tetragonal Zn₂MgF₆ [P4₂/mnm], V_F by ML-DD-RSH-CAM (remark: further charges may be stable) => trap level Et − Ev (-1/0) 8.97 eV
tetragonal Ga₂GeTe [I4̄2d], Ni_Ga by ML-r²SCAN+rVV10 with HSE06 band edges (remark: further charges may be stable) => trap level Et − Ev (-1/0) 0.30 eV
rhombohedral Sn₃Cu₆As₄S₁₂ [R3], V_Cu by ML-HSE06 (remark: further charges may be stable) => trap level Et − Ev (-1/0) 0.04 eV
triclinic Bi₂TlO₄Cl [P1̄], V_O by ML-r²SCAN with HSE06 band edges (remark: further charges may be stable) => trap level Et − Ev (-1/0) 2.39 eV
triclinic Bi₃SbO₇ [P1̄], Cr_Sb by ML-HSE06 (remark: further charges may be stable) => trap level Et − Ev (-1/0) 0.80 eV
KCu2NbSe4 [Ama2], C on Se's site by ML-r²SCAN+rVV10 with HSE06 band edges (remark: further charges may be stable) => trap level Et − Ev (-1/0) 1.11 eV
hexagonal InFeLa₃S₇ [P6₃], Mg_In by ML-HSE06 (remark: further charges may be stable) => trap level Et − Ev (-1/0) 0.26 eV
orthorhombic Al₂Ba₃F₁₂ [Pnnm], Si_Al by ML-r²SCAN with HSE06 band edges (remark: further charges may be stable) => trap level Et − Ev (-1/0) 7.82 eV
rhombohedral PtZnF₆ [R3̄], Nd_Zn by ML-HSE06 (remark: further charges may be stable; 4f levels left out) => trap level Et − Ev (-1/0) 3.60 eV
C-type Tb₂O₃, N_O by ML-HSE06 (remark: further charges may be stable; 4f levels left out) => trap level Et − Ev (-1/0) 2.38 eV
tetragonal Zn₂HgBaSe₄ [I4̄2m], V_Ba by ML-r²SCAN+rVV10 with HSE06 band edges (remark: further charges may be stable) => trap level Et − Ev (-1/0) 0.33 eV
rhombohedral CuOCN [R3m], Hᵢ by ML-HSE06 (remark: further charges may be stable) => trap level Et − Ev (-1/0) 1.27 eV
monoclinic La₂O₄ [C2/m], N_O by ML-HSE06 (remark: further charges may be stable) => trap level Et − Ev (-1/0) 2.73 eV
AcSc3S6 [P21/m], N on S's site by ML-r²SCAN with HSE06 band edges (remark: further charges may be stable) => trap level Et − Ev (-1/0) 0.15 eV
tetragonal Cd₃BeS₄ [I4̄2m], Cd_S by ML-DD-RSH-CAM (remark: further charges may be stable) => trap level Et − Ev (-1/0) 3.27 eV
ZnAlAsTe [R3m], N on Te's site by ML-HSE06 (remark: further charges may be stable) => trap level Et − Ev (-1/0) 0.04 eV